Properties predicted by machine learning for materials that may not exist (not calculations):

Task: estimate the ML-HSE06 result for Ge$_{34}$Se$_{25}$S$_{17}$As$_{13}$Ga$_{11}$ glass (remark: a learned potential made the glass).
Answer: estimated band gap E$_{g}$ excluding band-tail states 1.89 eV

Task: estimate the ML-r²SCAN+rVV10 result for the orthorhombic TiSi (110)/tetragonal Sr$_{2}$TiO$_{4}$ (001) interface (remark: this method failed a lab check).
Answer: work of interfacial separation 1.36 J/m²

Task: estimate the ML-r2SCAN result for paired La-on-Au and Au-on-La antisites in LaAuIn (Pm) (charge: 0).
Answer: formation energy of a close antisite pair 2.81 eV

Task: estimate the ML-r2SCAN result for a Pb$_{5}$InTe$_{4}$(103) slab (I4/mmm).
Answer: electron work function 4.16 eV